# A fitted model's guesses for real and hypothetical materials

ML-r²SCAN gives Sr4Al8Zn3Ag3Pd2 (P2/m) an elastic stiffness constant C13 of 44 GPa. ML-r2SCAN with spin–orbit coupling predicts that Li6SiMo2Se6N2O2 (Pmn2_1, No. 31) has a r2SCAN+SOC band gap of 1.47 eV. ML-r²SCAN gives NaNdIn4S8 (Fddd) a density-of-states mass of conduction electrons of 0.256 m_0. ML-r²SCAN gives Ti3Ge5Se5O11 (P2_1/c, No. 14) an average volume per atom of 18.3 Å³/atom.